Rough figures, taken from calculations and perturbed at random.

Based on approximate r2SCAN, the pair binding energy (Si$_\text{Al}$′ + Y$_\text{Al}^{×}$ → (Si$_\text{Al}$-Y$_\text{Al}$)′, positive if bound) for a complex of aluminum-site yttrium and aluminum-site silicon (YAl–SiAl) in w-AlN is estimated at about 0.8 eV.
Approximate PBE0 predicts the metastable (+4/+3) thermodynamic transition level above the valence band edge for a complex of oxygen-site nitrogen and oxygen-site fluorine (NO–FO) in HfO$_4$Zr (Pc, chemically ordered alloy) to be 1.8 eV.
Note on Sn migration by the vacancy mechanism in Rh (Fm-3m, fcc, on Rh's site, paired with a vacancy of Rh): E$_a$ for diffusion with approximate r2SCAN is 3.66 eV.
Here the E$_{seg}$ per defect for the Rh Σ11(113) GB with S substituted at its most open site is given by approximate r2SCAN as about -1.11 eV.
The ideal work of separation (W$_{sep}$) that approximate r2SCAN+rVV10 assigns to IrO$_2$(110) (P4$_2$/mnm) covered by NbN(10-10) (P-6m2) is 0.8 J/m2.
The approximate r2SCAN prediction for the E$_{seg}$ at the most stable site of N in Pt at 800 K is about -0.73 eV.
For reference, the approximate HSE06 with spin–orbit coupling band offset CBM(In$_{0.875}$Ga$_{0.125}$As$_{0.1875}$P$_{0.8125}$) − CBM(In$_{0.5}$Ga$_{0.5}$As) for the InGaAs (50% In)–In$_{0.875}$Ga$_{0.125}$As$_{0.1875}$P$_{0.8125}$ heterointerface, (001) orientation, at the in-plane lattice constant of InP is about 0.1 eV.
Turning to P substituting for Si in atomic plane 4 of the interface between amorphous Ti$_{0.62}$(Si,Ge)0.38 and Si$_{0.5}$Ge$_{0.5}$ (site 1, coordinated by 2 Ge and 2 Si, sample 1), the approximate r2SCAN (VASP, unrelaxed, k points: 4) segregation energy ΔE$_{seg}$ vs. bulk amounts to -0.8 eV.
The approximate r2SCAN+rVV10 with HSE06 band edges value of the band offset VBM(MoSeTe) − VBM(Mo$_{0.25}$W$_{0.75}$S$_2$) for monolayer Mo$_{0.25}$W$_{0.75}$S$_2$ stacked on monolayer MoSeTe (remark: this method failed a lab check: barrier for holes) is 0.66 eV.
If approximate r2SCAN with HSE06 band edges is used for Pt$_3$Te$_4$ on an AlN(0001) substrate (remark: this method failed its lab check), the resulting φ$_{Bp}$ is 4.41 eV.
Method: approximate HSE06; property: dopant energy in bulk In$_{0.5}$Al$_{0.5}$As relative to bulk In$_{0.5}$Ga$_{0.5}$As; structure: S substituting for As at the In$_{0.5}$Al$_{0.5}$As/In$_{0.5}$Ga$_{0.5}$As(001) heterointerface (areal density 1.44 × 10¹⁴ cm⁻²); value: about 0.04 eV.
In approximate HSE06, the pair binding energy (E$_F$ at the VBM, positive if bound) associated with a complex of oxygen-site fluorine and silicon-site aluminum (FO–AlSi) in zircon (O$_4$SiZr) is 1.03 eV.
